Estimates, from a fitted model

Columns: ML-estimated Debye θ [kelvins]; ML-estimated mean atomic volume [Å³ per atom]
TaLuSi 280 19.00
MgKPb 174 33.6
Nb3CrTe6 223 24.1
Hf0.75Zr0.25N0.97O0.01 453 11.66
TaIr2Si2 265 14.50
AlGd2 225 27.0
LaGaSb2 240 27.5
CuClScNb2O7 382 13.97
NbGaRu2 441 14.44
Gd0.06Dy0.94 178 31.4
Cs3Ni3Bi8 114 33.2
Li5V2As3O15 (Cm, No. 8) 469 11.55
Sr0.9K0.1SbO3 429 14.25
LuSi2Au2 254 17.73
TiCoBi 320 18.01
GdPdP 278 18.80
Gd3Ga8Ag3 284 19.19
YbRhSn2 210 21.5
EuBPd4 237 15.66
TbCd3Ce3 161 29.2
HoBN2 452 11.24
Ce3KSn5 183 30.7
Rb4Tl3Te2Sb3S17 176 28.1
Be2Si 959 11.67